* cubic LaCd(111)/hexagonal Mo2GaC(0001): ML-r2SCAN+rVV10 work function difference (LaCd minus Mo2GaC) -1.6 eV
* TlCrMo2S8 in Pnma: ML-r2SCAN+U CB1–CB2 separation within the CBM spin channel 0.0 eV